According to ML-DFT-r2SCAN, the (100) surface of Zr5Ir3 in I4/mcm has an isotropic surface stress f (tensile positive) of 1.56 N/m.